Neural-network predictions for materials that may not exist (not simulated directly):

Calculations on CsAgZrS3 (Cmcm) with ML-r²SCAN+rVV10 yield a compression modulus of 41.9 GPa.
Calculations on LiBaAsO4 (P3m1, No. 156) with ML-DFT-HSE06 yield a predicted VBM–CBM gap of 5.91 eV.
Calculations on Mg3Lu14O24 (Cm, No. 8) with ML-DFT-r2SCAN yield an electronic contribution to the dielectric constant of 3.67.
With ML-DFT-r2SCAN, we obtain for the (130) surface of Sc4MoN4 (Cmcm) a surface energy σ of 1.56 J/m^2.